A fitted model's guesses for real and hypothetical materials (not first-principles results).

Compound, Symmetry, Method, DOS effective mass m_d* of the conduction band [m₀]
CsAuSnS₃, "P-4m2, #115", ML-r²SCAN+rVV10, 0.50
RbYO₂, "R-3m, #166", ML-r2SCAN meta-GGA, 1.18
Mn₂PdS₆, "P2₁, #4", ML-r²SCAN+U+rVV10, 2.57
BaPtGeO₅, "P2/m, #10", ML-r2SCAN meta-GGA, 1.93
KUO₃F, "P2₁/m, #11", ML-r2SCAN meta-GGA, 23.0
LaY₃(BO₃)₄, "R32, #155", ML-r2SCAN meta-GGA, 23.8
C₄H₆PtS₆, "Amm2, #38", ML-r²SCAN+rVV10, 2.8
Ca₇V₃N₉, "P-1, #2", ML-r2SCAN meta-GGA, 3.0
Sn₂₁H₁₆Te, "P-1, #2", ML-r²SCAN+rVV10, 0.92
TlAgGa2Cl8, R-3, ML-r²SCAN+rVV10, 0.50
Ni2PrO2(BO3), Pbam, ML-r²SCAN+U, 6.1
CaTiO₃ (calcium titanate), "R-3c, #167", ML-r2SCAN meta-GGA, 2.50